Values estimated by a neural network (not first-principles results).

When a trigonal zirconium diselenide (0001)/trigonal thulium oxysulfide (0001) junction is calculated with ML-r2SCAN+rVV10, the shortest interatomic distance across the interface is 3.15 angstrom. We ran ML-r2SCAN+rVV10 on a tetragonal molybdenum dioxide (100)/orthorhombic BiTi8O7 (010) junction and found that its shortest interatomic distance across the interface is 1.90 angstrom. When a rhombohedral bismuth telluride (0001)/tetragonal Cu2CdSiTe4 (001) junction is calculated with ML-r2SCAN+rVV10, the shortest interatomic distance across the interface is 2.66 angstrom. When a monoclinic tantalum diarsenide (100)/tetragonal tungsten disilicide (101) junction is calculated with ML-r2SCAN+rVV10, the shortest interatomic distance across the interface is 2.34 angstrom.